# Predictions of a model fitted to DFT for possibly hypothetical materials

ML-r²SCAN with HSE06 band edges run on ZnB2O4 (Imma, No. 74), native oxygen interstitial (remark: further charges may be stable) finished: charge-state transition level (0/1-) referenced to the VBM = 2.57 eV
ML-r²SCAN with HSE06 band edges run on Ac2O3 (C2/m), S on O's site (remark: further charges may be stable) finished: charge-state transition level (0/1-) referenced to the VBM = 4.73 eV
ML-HSE06 run on BaYCuSe3 (Cmcm, No. 63), nitrogen substitutional on selenium (remark: further charges may be stable) finished: charge-state transition level (0/1-) referenced to the VBM = 0.14 eV
ML-HSE06 run on ABW-type RbAlSiO4, magnesium substitutional on aluminum (remark: further charges may be stable) finished: charge-state transition level (0/1-) referenced to the VBM = 1.13 eV
ML-DD-RSH-CAM run on Cu2ZnSnS4 (I-42m, No. 121), phosphorus substitutional on sulfur (remark: further charges may be stable) finished: charge-state transition level (0/1-) referenced to the VBM = 1.14 eV
ML-HSE06 run on Cu2ZnGeS4 (Pmn21), Cu vacancy (remark: further charges may be stable) finished: charge-state transition level (0/1-) referenced to the VBM = 0.07 eV
ML-HSE06 run on BaGaSiI (R-3), Si vacancy (remark: further charges may be stable) finished: charge-state transition level (0/1-) referenced to the VBM = 0.51 eV
ML-r²SCAN with HSE06 band edges run on SrSiN2 (P2_1/c, No. 14), lithium substitutional on strontium (remark: further charges may be stable) finished: charge-state transition level (0/1-) referenced to the VBM = 0.42 eV
ML-r²SCAN with HSE06 band edges run on ScF3 (Pm-3m), Ag on Sc's site (remark: further charges may be stable) finished: charge-state transition level (0/1-) referenced to the VBM = 3.77 eV
ML-DD-RSH-CAM run on tetragonal Zn2TiO4, hydrogen in an interstitial position (remark: further charges may be stable) finished: charge-state transition level (0/1-) referenced to the VBM = 5.12 eV
ML-r²SCAN+rVV10 with HSE06 band edges run on C6H4CsMoO3 (P2_1/c, No. 14), missing cesium atom (remark: further charges may be stable) finished: charge-state transition level (0/1-) referenced to the VBM = 0.99 eV
ML-HSE06 run on Mg2Zn2GeSi2As6S (P1, No. 1), antisite sulfur on the zinc sublattice (remark: further charges may be stable) finished: charge-state transition level (0/1-) referenced to the VBM = 1.03 eV
ML-HSE06 run on AuAlS2 (P-4m2, No. 115), antisite sulfur on the aluminum sublattice (remark: further charges may be stable) finished: charge-state transition level (0/1-) referenced to the VBM = 0.49 eV
ML-HSE06 run on Ag3AsS4 (Pmn21), Br on S's site (remark: further charges may be stable) finished: charge-state transition level (0/1-) referenced to the VBM = 0.93 eV
ML-HSE06 run on PbTe (Fm-3m, No. 225), oxygen substitutional on tellurium (remark: further charges may be stable) finished: charge-state transition level (0/1-) referenced to the VBM = 1.12 eV
ML-r²SCAN+rVV10 with HSE06 band edges run on Se18H6F6N2O4 (P21/c), H vacancy (remark: further charges may be stable) finished: charge-state transition level (0/1-) referenced to the VBM = 0.93 eV
ML-HSE06 run on SrBiGaTiO6 (Pm, No. 6), antisite titanium on the gallium sublattice (remark: further charges may be stable) finished: charge-state transition level (0/1-) referenced to the VBM = 3.95 eV
ML-r²SCAN+rVV10 with HSE06 band edges run on YHf2O5Cl (P2_1/c, No. 14), missing chlorine atom (remark: further charges may be stable) finished: charge-state transition level (0/1-) referenced to the VBM = 5.10 eV
ML-r2SCAN run on Y2O3 (Ia-3), Mg on Y's site (remark: further charges may be stable) finished: charge-state transition level (0/1-) referenced to the VBM = 1.14 eV
ML-HSE06 run on SrTe (Fm-3m), Na on Sr's site (remark: further charges may be stable) finished: charge-state transition level (0/1-) referenced to the VBM = 0.12 eV
ML-DD-RSH-CAM run on Sr3As4 (Fdd2, No. 43), sulfur substitutional on arsenic (remark: further charges may be stable) finished: charge-state transition level (0/1-) referenced to the VBM = 0.73 eV
ML-HSE06 run on CF2 (P-3m1, No. 164), oxygen substitutional on fluorine (remark: further charges may be stable) finished: charge-state transition level (0/1-) referenced to the VBM = 3.64 eV
ML-DD-RSH-CAM run on Ba2Sc2(B2O5)(BO3)2 (C2/c, No. 15), potassium substitutional on barium (remark: further charges may be stable) finished: charge-state transition level (0/1-) referenced to the VBM = 1.87 eV
ML-r²SCAN with HSE06 band edges run on Li2ScIO6 (R3, No. 146), magnesium substitutional on scandium (remark: further charges may be stable) finished: charge-state transition level (0/1-) referenced to the VBM = 1.37 eV
ML-HSE06 run on Sc2Se3 (C2/m, No. 12), cobalt substitutional on scandium (remark: further charges may be stable) finished: charge-state transition level (0/1-) referenced to the VBM = 0.19 eV
ML-r²SCAN with HSE06 band edges run on ordered GaAs0.875P0.125 (F-43m, No. 216), carbon substitutional on phosphorus (remark: further charges may be stable) finished: charge-state transition level (0/1-) referenced to the VBM = 0.02 eV
ML-DD-RSH-CAM run on BaCa2Si3O9 (P-1), K on Ba's site (remark: further charges may be stable) finished: charge-state transition level (0/1-) referenced to the VBM = 2.49 eV
ML-r²SCAN with HSE06 band edges run on ZnC2O4 (P2_1/c, No. 14), nitrogen substitutional on oxygen (remark: further charges may be stable) finished: charge-state transition level (0/1-) referenced to the VBM = 1.97 eV
ML-HSE06 run on Li3FeN2 (Ibam, No. 72), nickel substitutional on lithium (remark: further charges may be stable) finished: charge-state transition level (0/1-) referenced to the VBM = 2.59 eV
ML-r²SCAN with HSE06 band edges run on Sr7Hf(BO3)6 (R-3, No. 148), missing oxygen atom (remark: further charges may be stable) finished: charge-state transition level (0/1-) referenced to the VBM = 5.70 eV
ML-r²SCAN+rVV10 with HSE06 band edges run on AgMg2InSe4 (I-42m, No. 121), lithium substitutional on magnesium (remark: further charges may be stable) finished: charge-state transition level (0/1-) referenced to the VBM = 0.46 eV